# Values estimated by a neural network for known or invented materials

[ML-hybrid DFT (HSE06)] (010)-oriented orthorhombic BaCaTe₂O₇ surface in Ama2, from the bulk band edges: ionization energy = 5.88 eV
[ML-hybrid DFT (HSE06)] GdCuW2S8 in P-1, (100) surface, from the bulk band edges: ionization energy = 6.17 eV
[ML-hybrid DFT (HSE06)] AlTlO3 in Pnma, (102) surface, from the bulk band edges: ionization energy = 7.48 eV
[ML-r2SCAN+U] Al2GeO5 in P-1, (-112) surface, from the bulk band edges: ionization energy = 8.29 eV
[ML-r2SCAN+rVV10] CsMgBr3 in P63/mmc, (10-10) surface, from the bulk band edges: ionization energy = 6.03 eV
[ML-hybrid DFT (HSE06)] (101)-oriented triclinic C₁₆H₂₀O₃ surface in P1̄, from the bulk band edges: ionization energy = 6.06 eV
[ML-DFT (r2SCAN)] BaSiF6 in R-3m, (11-20) surface, from the bulk band edges: ionization energy = 9.33 eV
[ML-DFT (r2SCAN)] (010)-oriented orthorhombic BiMoO₄Cl surface in Pca2₁, from the bulk band edges: ionization energy = 8.17 eV
[ML-DFT (r2SCAN)] InGa3S5 in P21, (20-1) surface, from the bulk band edges: ionization energy = 5.98 eV
[ML-hybrid DFT (HSE06)] (0001)-oriented trigonal CaSnWO₆ surface in P312, from the bulk band edges: ionization energy = 6.62 eV
[ML-r2SCAN+U] NiTa2O6 in Pbcn, (100) surface, from the bulk band edges: ionization energy = 6.78 eV
[ML-DFT (r2SCAN)] (101)-oriented monoclinic Mg₂MnZn₂Se₅ surface in P2₁, from the bulk band edges: ionization energy = 6.14 eV
[ML-r2SCAN+rVV10] (111̄)-oriented monoclinic Nb₂Te₉ surface in C2/c, from the bulk band edges: ionization energy = 4.66 eV
[ML-hybrid DFT (HSE06)] (101)-oriented tetragonal In₂SbAs surface in I4̄2d, from the bulk band edges: ionization energy = 4.86 eV
[ML-hybrid DFT (HSE06)] (112)-oriented monoclinic BaRaCoF₆ surface in C2/c, from the bulk band edges: ionization energy = 6.33 eV
[ML-DFT (r2SCAN)] YSnI7 in P21/c, (100) surface, from the bulk band edges: ionization energy = 6.54 eV